Surrogate-model predictions

Compound; Functional; Remark; W_sep [J/m2]
I-4 Ni3P(101) on C2/m TaSb2(10-1); estimated r2SCAN+rVV10; -; 1.9
cubic ZrRh3(100)/monoclinic PaOBr3(10-1) interface; estimated r2SCAN+rVV10; this method failed a lab check: work of separation; 0.9